compound; theory; interfacial energy per unit area (γ_int) [J m⁻²]
Sc5Pb3 on an AlGaN2(000-1) substrate; ML-r²SCAN; -0.18
CuSe2 on a β-Ga2O3(-201) substrate; ML-r²SCAN; 1.24
TiRu on an α-Ga2O3(11-20) substrate; ML-r²SCAN; -2.16
IrO2 on a Si(111) substrate; ML-r²SCAN; -5.68
PdCu3 on a ZnO(0001) substrate; ML-r²SCAN; 1.28
SrVO3 on an AlN(0001) substrate; ML-r²SCAN; -1.84
WN on a GaN(0001) substrate; ML-r²SCAN; -0.29
La on an AlSb(001) substrate; ML-r²SCAN; -2.72
SnP3 on a β-Ga2O3(100) substrate; ML-r²SCAN; 1.20
Hf2Pd on a GaN(000-1) substrate; ML-r²SCAN; -0.61
ZrCu5 on a SiGe(110) substrate; ML-r²SCAN; 0.46
Ni3B on 6H-SiC(000-1); ML-r²SCAN; 1.49
Ta on a GaN(000-1) substrate; ML-r²SCAN; -0.26
Pd3P on a diamond(100) substrate; ML-r²SCAN; 4.33
RuO2 on a GaAs(100) substrate; ML-r²SCAN; -1.53
YIn3 on a Si(111) substrate, with Hf segregated at the interface; ML-r²SCAN; 0.32
Y on an AlN(0001) substrate; ML-r²SCAN; 0.17
ErSi on an AlP(001) substrate; ML-r²SCAN; 0.04
Pd2Si on a GaAs(110) substrate; ML-r²SCAN; 1.02
ScNi2 on β-Ga2O3(-201); ML-r²SCAN; -2.75
IrTe2 on a GaN(10-10) substrate; ML-r²SCAN; 1.64
Cu2As on a GaAs(100) substrate; ML-r²SCAN; 0.57
YS on an O-terminated diamond(111) substrate; ML-r²SCAN; -5.89
Mo2C on InP(001); ML-r²SCAN; 1.18
Mg2Er on a 4H-SiC(000-1) substrate; ML-r²SCAN; 0.96
Yb on a Ga2AsP(110) substrate; ML-r²SCAN; -2.30
Ta5Si3 on CdTe(001); ML-r²SCAN; 1.35
Rh2P on Si(001); ML-r²SCAN; 0.29
ScIn3 on an InAs(100) substrate; ML-r²SCAN; 0.23
Cr3Si on a c-BN(001) substrate; ML-r²SCAN; 4.44
VIr3 on a diamond(111) substrate; ML-r²SCAN; 3.90
Zr3Si2 on Cd2SeTe(001); ML-r²SCAN; -0.05